These calculated values have been blurred a little, so none is exact

formula; case; functional; remark; migration barrier (along [0 0 1]) [eV]
polar orthorhombic HfO₂; interstitial Al diffusion, +3 charge state; approximate r2SCAN meta-GGA; 1 of the search's elastic bands or relaxations gave no result, which could hide a lower path; 1.95